Surrogate-model predictions

beta-Ga₂O₃ (space group C2/m), tellurium incorporated on the oxygen sublattice neighboring manganese at an interstitial site
functional: surrogate DFT-HSE06
remark: shallow levels aren't counted
(2+/+) level relative to the valence band maximum: 2.56 eV

m-ZrO₂, magnesium incorporated on the zirconium sublattice neighboring yttrium incorporated on the zirconium sublattice
functional: surrogate DFT-HSE06
remark: shallow levels aren't counted
(-/3-) level relative to the valence band maximum: 1.7 eV

HfO2 (space group Pca21), In on Hf's site next to interstitial O
functional: ML-DFT-HSE06
remark: shallow levels aren't counted
(-/3-) level relative to the valence band maximum: 2.47 eV

alpha-quartz SiO₂ (space group P3₂21), silicon vacancy defect neighboring potassium at an interstitial site
functional: ML-DFT-HSE06
remark: shallow levels aren't counted
(-/2-) level relative to the valence band maximum: 4.85 eV

4H-SiC (space group P6₃mc), antisite carbon on the silicon sublattice neighboring antimony incorporated on the carbon sublattice
functional: ML-estimated DFT-HSE06
remark: shallow levels aren't counted
(+/0) level relative to the valence band maximum: 2.98 eV

wurtzite AlN, tin incorporated on the aluminum sublattice neighboring beryllium at an interstitial site
functional: estimated DFT-HSE06
remark: shallow levels aren't counted
(+/-) level relative to the valence band maximum: 4.58 eV

ZrSiO4 (space group I41/amd), Mo on Zr's site next to Ti on Si's site
functional: surrogate DFT-HSE06
remark: shallow levels aren't counted
(2-/3-) level relative to the valence band maximum: 6.42 eV

cubic Y₂O₃, tin incorporated on the yttrium sublattice neighboring titanium incorporated on the yttrium sublattice
functional: surrogate DFT-HSE06
remark: shallow levels aren't counted
(2+/+) level relative to the valence band maximum: 3.61 eV